Values estimated by a neural network for real and hypothetical materials (not simulated directly)

Calculations on Nd2Si2O7 (Fd-3m) with ML-DFT-r2SCAN yield an average lattice thermal conductivity κ_L at 300 K without isotope scattering (Boltzmann transport equation, r2SCAN) of 5.1 W/(m·K).